Estimated by a model fitted to DFT

I4/m Hf5Te4(110) on I41/amd Sn(100) by ML-r²SCAN+rVV10 => work of separation 1.1 J/m²
P63/mmc Nb2GaC(0001) on Immm RbO(011) by ML-r²SCAN+rVV10 (remark: this method failed a lab check: work of separation) => work of separation 0.5 J/m²